Machine-learning estimates, not calculations

## β-Si3N4, Mg on Si's site next to interstitial Mn
ML-predicted HSE06 results
binding energy with pair and constituents neutral: 6.04 eV

## h-BN [P63/mmc], 1NN complex of interstitial Na with Ga occupying one N site
ML-HSE06 results
reaction energy gain for Ga_N(-1) + Na_i(+1) → Ga_N–Na_i(0): 2.19 eV

## SiGe, ordered as zinc blende (the real alloy is random), Al_Ge-V_Ge complex
surrogate HSE06 results
remark: shallow levels aren't counted
location of ε(-1/-2) above the valence band edge: 0.79 eV

## diamond-cubic Ge, Mg at a Ge site paired with a Be atom at an interstitial site
ML-estimated HSE06 results
association energy for Mg_Ge(-2) + Be_i(+2) → Mg_Ge–Be_i(0): 1.61 eV

## cubic diamond (C), nearest-neighbor pair of substitutional Ti on the C sublattice and Be in place of one C atom
ML-predicted HSE06 results
complex binding energy, Be_C(-2) + Ti_C(0) → Be_C–Ti_C(-2): -0.58 eV

## HfO2 [Pca21], single O interstitial adjacent to one Sn atom in place of a host Hf atom
ML-estimated HSE06 results
remark: shallow levels aren't counted
energy of the 0/-2 transition above the valence band top: 2.31 eV

## zinc-blende ZnSe, As on Se's site next to Ni on Zn's site
ML-HSE06 results
binding energy for all-neutral constituents: 0.49 eV

## zinc-blende BAs, interstitial O directly beside one Zr atom in place of a host B atom
surrogate HSE06 results
neutral binding energy: 0.46 eV

## C-type Y2O3, I on O's site next to interstitial Be
estimated HSE06 results
remark: shallow levels aren't counted
transition level above valence band (+5/+3): 0.09 eV

## zinc-blende GaAs, one Si atom in place of a host Ga atom directly beside F substituting for As
ML-predicted HSE06 results
binding energy (attraction positive) for F_As(-2) + Si_Ga(+1) → F_As–Si_Ga(-1): 1.25 eV

## wurtzite BeO, diffusing Ti interstitials, q = +1
estimated HSE06 results
rate-limiting migration barrier: 1.45 eV

## α-Al2O3, F_i-Fe_i complex
estimated HSE06 results
binding energy for F_i(-1) + Fe_i(0) → F_i–Fe_i(-1): 0.41 eV